Compound & Symmetry & Case & Method & Remark & Result \\
\hline
PbTiO$_{3}$/LaGa$_{0.75}$Sc$_{0.25}$O$_{3}$ heterojunction on YInO$_{3}$(001) & - & - & an ML model of a dielectric-dependent hybrid + SOC & this method failed a lab check & hole barrier from the first layer into the second 1.12 eV \\
K2 Re3 Se6 & C2/c, no. 15 & - & ML-DFT (r2SCAN) & - & predicted band gap 1.47 eV \\
melt-quenched amorphous tantalum-phosphorus (74 at.% Ta and 26 at.% P) & - & - & ML-DFT (r2SCAN) & a learned potential made the glass & formation energy -0.38 eV/atom \\
Mg15Ti16RuO48 & R3 & (10-17) surface & ML-DFT (r2SCAN) & - & ionization energy 4.70 eV \\
H1 Mn1 O6 Sn2 & Pmn2$_{1}$, no. 31 & - & ML-r2SCAN, quasi-harmonic to first order & - & mean linear thermal expansion at 300 K by r2SCAN 6.0 10⁻⁶/K \\
Br4 Ta5 & P4/nmm, no. 129 & - & ML-r2SCAN, quasi-harmonic to first order & - & mean linear thermal expansion at 300 K by r2SCAN 14.7 10⁻⁶/K \\
trigonal lithium potassium sulphate & - & - & ML-DFT (r2SCAN) & - & electronic permittivity 2.17 \\
Zn(N3)2 & P21/c & In on Zn's site & an ML model of the study of a defect (r2SCAN+rVV10, against HSE06's band edges) & further charges may be stable & defect's formation energy in mid-gap, under the growth that favours it 1.38 eV \\
amorphous Hf60Sr24Zr10Si6 oxide & - & - & ML-r2SCAN with HSE06's shift & a learned potential made the glass; this method failed a lab check & predicted Tauc gap 5.52 eV \\
Pd16 Se7 & I-43m, no. 217 & (Pd_Se + Se_Pd) defect complex, charge: 0 & ML-DFT (r2SCAN) & - & energy to exchange two nearby atoms 1.98 eV \\
Cs1 Eu1 O2 & P6$_{3}$/mmc, no. 194 & - & ML-DFT (r2SCAN) & - & hole mass 3.01 m_e \\
Na1 O11 P3 U1 & P2$_{1}$/c, no. 14 & - & ML-HSE06, on the structure from r2SCANh & - & electronic permittivity in HSE06 2.56 \\
interface between a-Ti$_{0.9}$B$_{0.1}$O$_{1.95}$ and GaAs & - & - & ML-r2SCAN with hybrid band edges, after melting in r2SCAN & this method failed a lab check & electron barrier 0.62 eV \\
Ca2 Mn1 O5 Tl1 & Ima2, no. 46 & neutral O vacancy, oxygen chemical potential at its upper limit & ML-r2SCAN+U & - & defect formation energy 1.99 eV \\
ScAs(100) [Fm-3m] on a UO$_{3}$(110) [Pm-3m] substrate & - & - & ML-r2SCAN+rVV10 with HSE06 band edges & this method failed a lab check & electron barrier 0.40 eV \\
In1 Sb4 Sc1 Sr3 & P2$_{1}$2$_{1}$2$_{1}$, no. 19 & O substituting for Sb, under the most favorable growth conditions for the defect & ML-r2SCAN+rVV10 with HSE06 band edges & further charges may be stable & formation energy with Fermi level in mid gap 2.31 eV \\
Mo1 O6 Pb2 W1 & P2$_{1}$/c, no. 14 & - & ML-hybrid DFT (HSE06) & - & predicted band gap 0.79 eV \\
Ge1 Hg1 Mn1 Se4 & C2/c, no. 15 & - & ML-HSE06, on the structure from B3LYP & - & electronic permittivity in HSE06 7.93 \\
YGaO3/KSbO3 on SrTiO3(001) & - & - & an ML model of a dielectric-dependent hybrid + SOC & this method failed a lab check & electron barrier from the first layer into the second -4.04 eV \\
Hg1 Si1 Te4 Tl2 & I-42m, no. 121 & - & ML-r2SCAN and r2SCAN+rVV10 & - & static permittivity 30.5 \\
melt-quenched amorphous cobalt-aluminum-silicon-boron (79 at.% Co, 5 at.% Al, 4 at.% Si and 12 at.% B) & - & - & ML-DFT (r2SCAN) & a learned potential made the glass; the modulus is about 15% above a fully relaxed glass's & Young's modulus 165 GPa \\
Fe4 O7 Ra1 & Pmn2$_{1}$, no. 31 & O interstitial & ML-hybrid DFT (HSE06) & further charges may be stable & transition level above valence band (+1/0) 0.98 eV \\
Ga1 S3 Se2 Y6 & C2/m, no. 12 & - & ML-r2SCAN+rVV10 & - & bulk modulus 85 GPa \\
VPd3 on AlN(0001) & - & - & ML-DFT (r2SCAN) & - & interface energy 1.92 J/m² \\
Nb(110)/single-layer SnS junction & - & - & ML-r2SCAN+rVV10 & - & unrelaxed work of separation 4.46 J/m² \\
O21 Sc2 W6 & P-1, no. 2 & (-111) facet & ML-DFT (r2SCAN) & - & ionization energy 8.23 eV \\
glassy germanium-tellurium-selenium (27 at.% Ge, 20 at.% Te and 53 at.% Se) & - & - & ML-r2SCAN+rVV10 & a learned potential made the glass & Young's modulus 15.6 GPa \\
Ir1 O12 Pr6 & R-3, no. 148 & (11-20) facet, from the bulk band edges & ML-DFT (r2SCAN) & 4f levels left out & ionization energy 3.76 eV \\
Pd(001) deposited on CdF$_{2}$(111) & - & - & ML-r2SCAN+rVV10 & this method failed a lab check & work of separation 0.86 J/m² \\
RbMgScTe3 & P21/m & (111) surface, from the bulk band edges & ML-r2SCAN+rVV10 & - & ionization energy 4.64 eV \\
Ga2 Ir3 K2 Si5 & Pnma, no. 62 & - & ML-DFT (r2SCAN) & - & bulk modulus 73 GPa \\
Au3 La3 Sb3 Sc1 & C2, no. 5 & - & ML-hybrid DFT (HSE06) & - & energy of formation -1.15 eV/atom \\